1. film of lanthanum bismuthide (100) (Fm-3m) on trivanadium silicide (111) (Pm-3n): ML-r²SCAN+rVV10 contact potential difference V_CPD -0.12 eV
2. film of zinc (0001) (P63/mmc) on LiPd (0001) (P-6m2): ML-r²SCAN+rVV10 contact potential difference V_CPD -0.74 eV
3. film of zirconium disilicide (010) (Cmcm) on scandium monotelluride (10-10) (P63/mmc): ML-r²SCAN+rVV10 contact potential difference V_CPD 0.86 eV
4. film of vanadium monoboride (010) (Cmcm) on yttrium antimonide (100) (Fm-3m): ML-r²SCAN+rVV10 contact potential difference V_CPD -0.21 eV
5. film of V3S (101) (I-42m) on magnesium (10-10) (P63/mmc): ML-r²SCAN+rVV10 contact potential difference V_CPD 0.27 eV
6. film of gold (100) (Fm-3m) on zirconium disilicide (021) (Cmcm): ML-r²SCAN+rVV10 contact potential difference V_CPD 0.26 eV
7. film of CuMnAs (001) (P4/nmm) on Fe3Al2Si4 (021) (Cmcm), fit 3: ML-r²SCAN+rVV10 contact potential difference V_CPD 0.05 eV
8. film of V6Si5 (110) (Ibam) on molybdenum phosphide (10-10) (P-6m2): ML-r²SCAN+rVV10 contact potential difference V_CPD -0.58 eV
9. film of tin (110) (I41/amd) on LaGa2 (0001) (P6/mmm): ML-r²SCAN+rVV10 contact potential difference V_CPD 0.90 eV
10. film of copper dialuminide (110) (I4/mcm) on samarium (0001) (P63/mmc): ML-r²SCAN+rVV10 contact potential difference V_CPD 1.14 eV
11. film of nickel carbide (01-12) (R-3c) on PdCoO2 (01-15) (R-3m), fit 3: ML-r²SCAN+rVV10 contact potential difference V_CPD -0.19 eV
12. R-3m Pt3Te4(0001) on P63/mmc Pr(0001): ML-r²SCAN+rVV10 contact potential difference V_CPD 1.41 eV
13. film of Pd3Sn (100) (Pm-3m) on silver (111) (Fm-3m): ML-r²SCAN+rVV10 contact potential difference V_CPD 0.45 eV
14. film of molybdenum diphosphide (010) (Cmc21) on iridium (100) (Fm-3m): ML-r²SCAN+rVV10 contact potential difference V_CPD -0.76 eV
15. film of lanthanum tristannide (110) (Pm-3m) on zirconium disilicide (001) (Cmcm): ML-r²SCAN+rVV10 contact potential difference V_CPD -0.66 eV
16. film of Nb3Te (110) (Pm-3n) on mercury polonide (110) (Fm-3m): ML-r²SCAN+rVV10 contact potential difference V_CPD -1.17 eV